Formula & Method & Remark & Predicted Tauc band gap [eV] \\
\hline
Te0.51Ge0.29Sb0.11Si0.09 glass & ML-r²SCAN with HSE06's shift & a learned potential made the glass; this method failed a lab check & 0.59 \\